Estimates for ideal, clean interfaces

R-3m PdCoO2(0001) on P212121 GeF2(101)
functional: estimated r²SCAN+rVV10
remark: this method failed a lab check: work of separation
interface separation energy: 1.9 J/m^2

ZrW2(111)/GdAlO3(110) junction
functional: estimated r²SCAN+rVV10
remark: this method failed a lab check: work of separation
interface separation energy: 2.5 J/m^2

PdCu3(100)/Ti5Te4(110) junction
functional: estimated r²SCAN+rVV10
interface separation energy: 1.8 J/m^2

Si3Ge(112) [diamond structure (110)]/ilmenite-type CaSnO3(10-14) junction
functional: estimated r²SCAN+rVV10
interface separation energy: 2.2 J/m^2

Zr2Ni(101)/Sc2C(01-11) junction
functional: estimated r²SCAN+rVV10
interface separation energy: 2.6 J/m^2

P63/mmc Mg(10-10) on R-3c LaCuO3(10-14)
functional: estimated r²SCAN+rVV10
interface separation energy: 5.3 J/m^2

AgMg(110)/Ta2B(101)
functional: estimated r²SCAN+rVV10
remark: this method has passed no lab check, and failed one on pairs that react
work of interfacial separation per unit area: 2.8 J/m^2

Pd(001)/Mo-terminated Mo2B(001)
functional: estimated r²SCAN+rVV10
remark: this method has passed no lab check, and failed one on pairs that react
work of interfacial separation per unit area: 5.3 J/m^2